Learned estimates of DFT results for materials that may not exist (not simulated directly):

| Compound | Symmetry | System | Theory | Heat-capacity-weighted phonon–phonon linewidth in per cent of frequency |
|---|---|---|---|---|
| Na3La3Tl3Au5S10 | Pm | at 300 K | ML-r2SCAN | 6.45 |
| monoclinic SnSi2O6 | C2/c, No. 15 | at a temperature of 300 K | ML-r2SCAN | 1.13 |
| NaPaTl2S5 | Imma | at 300 K | ML-r²SCAN+rVV10 | 6.20 |
| Ru4SeS7 | P1 | at 300 K | ML-r2SCAN | 0.35 |
| tetragonal C8H4FeN4NiPt4 | P4_2/mmc, No. 131 | at a temperature of 300 K | ML-r²SCAN+rVV10 | 3.66 |
| triclinic Sr20Pd3Se15O2 | P-1, No. 2 | at a temperature of 300 K | ML-r2SCAN | 1.82 |
| cubic Lu2SiO5 | P-43m, No. 215 | at a temperature of 300 K | ML-r2SCAN | 2.13 |
| cubic Al4GeS4 | Pa-3, No. 205 | at a temperature of 300 K | ML-r²SCAN+rVV10 | 0.67 |
| orthorhombic CaAlO(BO3) | Ccc2, No. 37 | at a temperature of 300 K | ML-r2SCAN | 2.28 |
| monoclinic MnNiSbO6 | Cm, No. 8 | at a temperature of 300 K | ML-r²SCAN+U | 1.02 |
| monoclinic CuCl2 | C2/m, No. 12 | at a temperature of 300 K | ML-r²SCAN+rVV10 | 3.55 |
| HgNbSbO6 | P42nm | at 300 K | ML-r2SCAN | 2.33 |
| rhombohedral Tl2BiInSe4 | R-3m, No. 166 | at a temperature of 300 K | ML-r2SCAN | 6.78 |
| triclinic Ba2Sr4Mg3S9 | P-1, No. 2 | at a temperature of 300 K | ML-r²SCAN+rVV10 | 2.25 |
| hexagonal BaUCd3SiO9 | P-62m, No. 189 | at a temperature of 300 K | ML-r²SCAN+U | 5.19 |
| trigonal ZnPtSO6 | P-31c, No. 163 | at a temperature of 300 K | ML-r2SCAN | 1.38 |
| hexagonal Ba3Rh2MoO9 | P6_3/mmc, No. 194 | at a temperature of 300 K | ML-r2SCAN | 1.52 |
| monoclinic CoSiO3 | C2/c, No. 15 | at a temperature of 300 K | ML-r²SCAN+U | 2.11 |
| orthorhombic PrMn2O5 | Pbam, No. 55 | at a temperature of 300 K | ML-r²SCAN+U | 1.12 |
| cubic SnPbW4O12 | I-43m, No. 217 | at a temperature of 300 K | ML-r²SCAN+U | 3.58 |
| rhombohedral Sr7Zr(BO3)6 | R-3, No. 148 | at a temperature of 300 K | ML-r2SCAN | 5.02 |
| tetragonal ZnInAlSe4 | I-4, No. 82 | at a temperature of 300 K | ML-r2SCAN | 0.94 |
| hexagonal Ba4OCl6 | P6_3mc, No. 186 | at a temperature of 300 K | ML-r²SCAN+rVV10 | 3.42 |
| orthorhombic ZrTl4PtSe3O3 | Pna2_1, No. 33 | at a temperature of 300 K | ML-r²SCAN+rVV10 | 7.23 |
| Tl9CeTe6 | I4/m | at 300 K | ML-r2SCAN | 6.28 |
| cubic Na3HoNpPbF12 | P-43m, No. 215 | at a temperature of 300 K | ML-r2SCAN | 7.83 |
| tetragonal Ba3AlHO4 | I4/mcm, No. 140 | at a temperature of 300 K | ML-r2SCAN | 4.67 |
| monoclinic SnAs2O6 | C2/c, No. 15 | at a temperature of 300 K | ML-r2SCAN | 3.84 |
| orthorhombic Gd7AcO12 | I2_12_12_1, No. 24 | at a temperature of 300 K | ML-r2SCAN | 1.77 |
| RbScW2O8 | P-3m1 | at 300 K | ML-r2SCAN | 5.56 |
| orthorhombic Al4O3(BO3)2 | Ama2, No. 40 | at a temperature of 300 K | ML-r2SCAN | 1.13 |
| tetragonal Ra4SbPO | I4mm, No. 107 | at a temperature of 300 K | ML-r²SCAN+rVV10 | 6.03 |